Learned estimates of DFT results for real and hypothetical materials (not calculations):

ML-r2SCAN with HSE06 band edges run on BAs(001) with a ZrIr₃ overlayer (remark: this method failed a lab check) finished: electron injection barrier = 1.23 eV